Surrogate-model predictions

* wurtzite BeO, complex of Sr in place of one Be atom and Te substituting for O: estimated HSE06 (remark: shallow levels aren't counted) transition level above valence band (+2/+1) 2.1 eV
* monoclinic hafnium(IV) oxide (P21/c, monoclinic), complex formed by a vacancy on the oxygen sublattice and vanadium at an interstitial site: ML-predicted HSE06 (remark: shallow levels aren't counted) transition level above valence band (-1/-2) 5.25 eV
* bixbyite In2O3, Ta_In-O_i pair: estimated HSE06 (remark: shallow levels aren't counted) transition level above valence band (+2/0) 1.64 eV
* sapphire (Al2O3), Ga on the O sublattice immediately neighbouring the Sn_Al substitutional defect: surrogate HSE06 (remark: shallow levels aren't counted) transition level above valence band (+6/+4) 0.94 eV
* β-Ga2O3, complex of a single Zr atom replacing Ga and the C interstitial at nearest-neighbour separation: estimated HSE06 (remark: shallow levels aren't counted) thermodynamic charge transition level (+2/+1) from the valence band 2.73 eV
* alpha-quartz SiO2, C on O's site next to interstitial N: surrogate HSE06 (remark: shallow levels aren't counted) energy of the 0/-1 transition above the valence band top 5.5 eV
* zinc-blende GaAs, nearest-neighbour pair of a vacancy left by a missing Ga atom and the P-on-Ga substitution: ML-estimated HSE06 (remark: shallow levels aren't counted) location of ε(0/-1) above the valence band edge 0.28 eV
* InGaZnO4 (P2/m), nearest-neighbor pair of substitutional selenium on the oxygen sublattice and phosphorus replacing a gallium atom, an ordered alloy: ML-estimated HSE06 (remark: shallow levels aren't counted) ε(+2/0) − E_V 2.75 eV
* wurtzite ZnO, Cd_Zn substitution paired with Ta on the Zn site: ML-predicted HSE06 (remark: shallow levels aren't counted) ε(+2/+1) − E_V 2.2 eV
* 4H-SiC (P63mc), 1NN complex of the Au-on-C substitution with B substituting for C: ML-predicted HSE06 (remark: shallow levels aren't counted) transition level above valence band (0/-1) 1.46 eV
* silicon, Cr interstitial directly beside the Cr_Si substitutional defect: estimated HSE06 (remark: shallow levels aren't counted) +1/0 ionization level above the VBM 1.09 eV
* wurtzite AlN, N at a site normally held by Al next to a vacancy left by a missing N atom: ML-predicted HSE06 (remark: shallow levels aren't counted) thermodynamic -1/-2 level above the valence band 4.19 eV